Within ML-r2SCAN+rVV10, Rb2Co3Se4 (Fmmm) is found to have an effective mass of a hole (m*h) of 3.8 mₑ.
Within ML-r2SCAN+rVV10, YRh3Se6 (P-1) is found to have an effective mass of a hole (m*h) of 1.04 mₑ.
K8Tl4H3F9 (Pm-3m) was studied in ML-r2SCAN+rVV10, where its effective mass of a hole (m*h) equals 0.96 mₑ.
Within ML-r2SCAN+U+rVV10, MnPtHfO6 (P21212) is found to have an effective mass of a hole (m*h) of 5.3 mₑ.